Estimated by a model fitted to DFT

crystal & method & remark & interface separation energy [J/m2] \\
\hline
MgO(100) covered by Co2Al9(001) & ML-estimated r2SCAN+rVV10 & this method failed a lab check: work of separation & 1.3 \\
NdMg2(110) covered by Nb3Pt(110) & ML-estimated r2SCAN+rVV10 & - & 3.3 \\
RbLaSe2(0001) covered by hexagonal BN(0001) & ML-estimated r2SCAN+rVV10 & - & 0.2 \\
P63/mcm Ta5N6(0001) on P212121 GeF2(101) & ML-estimated r2SCAN+rVV10 & this method failed a lab check: work of separation & 2.4 \\
P4/mbm YB4(001) on P4/nmm Ba2OTe(001) & ML-estimated r2SCAN+rVV10 & this method failed a lab check: work of separation & 1.8 \\
MgF2(101) covered by MgAu(110) & ML-estimated r2SCAN+rVV10 & this method failed a lab check: work of separation & 1 \\
Pnma Ni2Ge(100) on Fm-3m Ir(110) & ML-estimated r2SCAN+rVV10 & - & 4.7 \\
tetragonal YSi2(001) covered by Zr5Al3C(10-10) & ML-estimated r2SCAN+rVV10 & - & 3.1 \\
LaPd3(100) covered by TaN(10-10) (P-6m2) & ML-estimated r2SCAN+rVV10 & - & 2.6 \\
CaB2O4(001) covered by cubic CdS(110) & ML-estimated r2SCAN+rVV10 & - & 0.4 \\
SrN6(011) covered by Cr2AlC(10-10) & ML-estimated r2SCAN+rVV10 & this method failed a lab check: work of separation & 0.5 \\
Im-3m Fe(110) on C2/m Nb2Se(001) & ML-estimated r2SCAN+rVV10 & - & 2.4 \\
P63/m Ti3Se4(10-10) on Pm-3m Sr3SnO(100) & ML-estimated r2SCAN+rVV10 & - & 1.3 \\
YScO3(100) covered by Zn2V2O7(021) & ML-estimated r2SCAN+rVV10 & - & 1.2 \\
YCuS2(100) covered by ZrN(100) & ML-estimated r2SCAN+rVV10 & this method failed a lab check: work of separation & 1 \\
SnF3(100) covered by InGaSb2(001) [zincblende (100)] & ML-estimated r2SCAN+rVV10 & - & 0.5 \\
Fd-3m Ge(110) on P21/c La2Si2O7(011) & ML-estimated r2SCAN+rVV10 & - & 0.6 \\
Mg2SiO4(100) covered by CaTi2O4(001) & ML-estimated r2SCAN+rVV10 & this method failed a lab check: work of separation & 2.2 \\
rhombohedral InSe(0001) covered by Co2MnSi(111) & ML-estimated r2SCAN+rVV10 & this method failed a lab check: work of separation & 1.5 \\
FePt(101) covered by LaZn(110) & ML-estimated r2SCAN+rVV10 & - & 3.1 \\
HfB2(10-11) covered by Ag3Sn(001) & ML-estimated r2SCAN+rVV10 & - & 2.1 \\
cubic GeTe(111) covered by TaSi2(0001) & ML-estimated r2SCAN+rVV10 & this method failed a lab check: work of separation & 1.5 \\
KInTe2(100) covered by CsO(010) & ML-estimated r2SCAN+rVV10 & - & 0.3 \\
Cs2S3(110) covered by CaMg2Sb2(0001) & ML-estimated r2SCAN+rVV10 & - & 0.4 \\